# Surrogate-model predictions for possibly hypothetical materials (not simulated directly)

Ba1 Cu1 O6 Se2 (C2/c) | ML-r2SCAN and HSE06 | total intensity of the IR-active modes: 4909 km/mol
KPdGaO4 (Imma) | ML-DFT (r2SCAN) | total intensity of the IR-active modes: 3572 km/mol
magnesium selenide (Fm-3m) | ML-r2SCAN and HSE06 | total intensity of the IR-active modes: 918 km/mol
La5Mo2O12 (Pmn21) | ML-r2SCAN+U and HSE06 | total intensity of the IR-active modes: 20766 km/mol
Li1 Mg3 Se5 Si1 (P1) | ML-r2SCAN+rVV10 and r2SCAN | total intensity of the IR-active modes: 3129 km/mol
Gd1 Hf1 O6 Sb1 (Amm2) | ML-DFT (r2SCAN) | total intensity of the IR-active modes: 7921 km/mol
As2 Ca1 Cd1 Sr1 (Cmc2<sub>1</sub>) | ML-DFT (r2SCAN) | total intensity of the IR-active modes: 1493 km/mol
Al1 Ga1 Hg1 O1 S3 (P1) | ML-r2SCAN+rVV10 and r2SCAN | total intensity of the IR-active modes: 3717 km/mol
Ga1 Lu3 O8 Pd1 Zn1 (P2<sub>1</sub>/m) | ML-PBEsol+U | total intensity of the IR-active modes: 9608 km/mol
Bi2 S9 Sr4 (P-1) | ML-DFT (r2SCAN) | total intensity of the IR-active modes: 5516 km/mol
LiBiO2 (Cmcm) | ML-DFT (r2SCAN) | total intensity of the IR-active modes: 3158 km/mol
Ba1 Bi1 Se3 Y1 (Cmcm) | ML-r2SCAN+rVV10 and r2SCAN | total intensity of the IR-active modes: 1679 km/mol
Na2 O7 U1 W1 (Ama2) | ML-DFT (r2SCAN) | total intensity of the IR-active modes: 11264 km/mol
Al1 Fe3 Se6 (Cmc2<sub>1</sub>) | ML-r2SCAN+rVV10 and r2SCAN | total intensity of the IR-active modes: 2080 km/mol
C10H10Cl2N2O8 (P21/c) | ML-r2SCAN+rVV10 and r2SCAN | total intensity of the IR-active modes: 7971 km/mol
Ca2 La1 O6 W1 (P2<sub>1</sub>/c) | ML-r2SCAN+U and HSE06 | total intensity of the IR-active modes: 10648 km/mol
Na<sub>2</sub>ZnAlF<sub>7</sub> weberite | ML-DFT (r2SCAN) | total intensity of the IR-active modes: 2586 km/mol
La1 Li3 Sb2 (P-3m1) | ML-r2SCAN and HSE06 | total intensity of the IR-active modes: 2529 km/mol
B1 Cr1 F5 (C2/c) | ML-r2SCAN+U and HSE06 | total intensity of the IR-active modes: 2683 km/mol
O9 Sr1 Ti4 (P4/n) | ML-DFT (r2SCAN) | total intensity of the IR-active modes: 15208 km/mol
Cl5 Cs3 Mn1 (I4/mcm) | ML-r2SCAN+U+rVV10 and HSE06 | total intensity of the IR-active modes: 879 km/mol
Cd1 Na1 P1 S4 (I-4) | ML-r2SCAN+rVV10 and r2SCAN | total intensity of the IR-active modes: 2041 km/mol
Bi2 O7 Si2 (P4<sub>1</sub>2<sub>1</sub>2) | ML-r2SCAN and HSE06 | total intensity of the IR-active modes: 11732 km/mol
Ca2CdSb2 (Cmc21) | ML-r2SCAN+rVV10 and r2SCAN | total intensity of the IR-active modes: 1439 km/mol
Cl1 F6 La1 Ti1 (P2<sub>1</sub>/m) | ML-DFT (r2SCAN) | total intensity of the IR-active modes: 4535 km/mol
Be1 Mg1 O6 Se2 (Pbca) | ML-DFT (r2SCAN) | total intensity of the IR-active modes: 6492 km/mol
Cu1 O6 Pt1 Sr3 (C2/c) | ML-r2SCAN and HSE06 | total intensity of the IR-active modes: 5613 km/mol
Ca3Cu3(AsO4)4 (P21/c) | ML-r2SCAN and HSE06 | total intensity of the IR-active modes: 14356 km/mol
KAsF6 (R-3) | ML-DFT (r2SCAN) | total intensity of the IR-active modes: 1451 km/mol
B1 H2 N1 O1 (Pna2<sub>1</sub>) | ML-r2SCAN+U and HSE06 | total intensity of the IR-active modes: 3842 km/mol
K1 Li3 O12 Pa4 (Im-3) | ML-DFT (r2SCAN) | total intensity of the IR-active modes: 21672 km/mol
Ca2Mn3O8 (P-42m) | ML-r2SCAN+U and HSE06 | total intensity of the IR-active modes: 12179 km/mol